{"compound": "Co2MnTi", "space_group": "P4/mmm", "method": "ML-DFT (r2SCAN)", "elastic stiffness constant C12 [GPa]": 104}
{"compound": "CaFeVAs4O14", "space_group": "P1", "method": "ML-r²SCAN+U", "elastic stiffness constant C12 [GPa]": 42}
{"compound": "Pd6NiTi2", "space_group": "Fmmm", "method": "ML-DFT (r2SCAN)", "elastic stiffness constant C12 [GPa]": 159}
{"compound": "Na2NiMo2O8", "space_group": "Cmce", "method": "ML-r²SCAN+U", "elastic stiffness constant C12 [GPa]": 39}
{"compound": "NiMn6Sr2Sn4", "space_group": "P6/mmm", "method": "ML-DFT (r2SCAN)", "elastic stiffness constant C12 [GPa]": 30}
{"compound": "Hg3CdTe4", "space_group": "P-43m", "method": "ML-r²SCAN+rVV10", "elastic stiffness constant C12 [GPa]": 39}
{"compound": "Ni2LaLi2", "space_group": "R-3m", "method": "ML-r²SCAN+rVV10", "elastic stiffness constant C12 [GPa]": 42}
{"compound": "GaLaBa2Te5", "space_group": "Cmc21", "method": "ML-r²SCAN+rVV10 and r²SCAN", "elastic stiffness constant C12 [GPa]": 20}